Machine-learning estimates, not calculations

crystal  theory  remark  W_sep [J/m2]
cubic Ir(111) grown on cubic LaH₂(111)  ML-estimated r2SCAN+rVV10  -  3.6
orthorhombic TaB(010) grown on tetragonal Nb₄N₅(100)  ML-estimated r2SCAN+rVV10  -  3.5
cubic Mg₃NF₃(100) grown on cubic LaN(100)  ML-estimated r2SCAN+rVV10  -  0.8
hexagonal Nb₄AlC₃(0001) grown on tetragonal MnPt(101)  ML-estimated r2SCAN+rVV10  -  4.2
tetragonal ThCl₄(100) grown on hexagonal WSe₂(0001)  ML-estimated r2SCAN+rVV10  -  0.2
Fm-3m TaN(100) on Fd-3m ZnAl2S4(100)  ML-estimated r2SCAN+rVV10  this method failed a lab check: work of separation  1.2
rhombohedral LaCuO₃(01-12) grown on cubic AlAs(110)  ML-estimated r2SCAN+rVV10  this method failed a lab check: work of separation  3
tetragonal Co₂B(211) grown on tetragonal CuGaSe₂(110)  ML-estimated r2SCAN+rVV10  this method failed a lab check: work of separation  1.8
rhombohedral Y₂C(0001) grown on orthorhombic Cu₂SnTe₃(101)  ML-estimated r2SCAN+rVV10  -  2
orthorhombic CsCuO(100) grown on orthorhombic Si₂CN₄(100)  ML-estimated r2SCAN+rVV10  -  1.1
tetragonal W₅Si₃(101) grown on cubic LuMg(110)  ML-estimated r2SCAN+rVV10  -  3.3
Ni(001) coating on V-terminated V₃Si(111) (A15 type)  ML-estimated r2SCAN+rVV10  this method has passed no lab check, and failed one on pairs that react  4.8
tetragonal BaNb₄O₆(001) grown on cubic HfC(100)  ML-estimated r2SCAN+rVV10  -  1.2
cubic TbMg(110) grown on hexagonal Nb₃Te₄(10-10)  ML-estimated r2SCAN+rVV10  -  1.9
R-3m Bi(01-12) on Fm-3m Cu(111)  ML-estimated r2SCAN+rVV10  -  1.8
cubic NdCd(100) grown on cubic TiN(100)  ML-estimated r2SCAN+rVV10  -  1.6
tetragonal NdOCl(001) grown on cubic BaSnO₃(110)  ML-estimated r2SCAN+rVV10  -  1.1
cubic YZn(110) grown on orthorhombic Ca₃VN₃(100)  ML-estimated r2SCAN+rVV10  this method failed a lab check: work of separation  1.2
I41/amd WB(001) on P-62m TaN(11-20)  ML-estimated r2SCAN+rVV10  -  2.5
orthorhombic ZrSi(010) grown on cubic Mo₃Ga(100)  ML-estimated r2SCAN+rVV10  -  3.4
hexagonal Zr₂N₂S(0001) grown on trigonal CaMg₂As₂(0001)  ML-estimated r2SCAN+rVV10  -  1
trigonal Ba₅Ta₄O₁₅(0001) grown on trigonal BaZnO₂(0001)  ML-estimated r2SCAN+rVV10  -  1.2
cubic PdCu₃(110) grown on orthorhombic TiGe₂(010)  ML-estimated r2SCAN+rVV10  -  3
cubic TaC(100) grown on tetragonal Ta₂Si(101)  ML-estimated r2SCAN+rVV10  -  3.4